Properties predicted by machine learning for materials that may not exist (not simulated directly).

ML-r2SCAN gives Pd8O4FCl7 in Pmm2 a net magnetic moment of 0.000 μB/atom.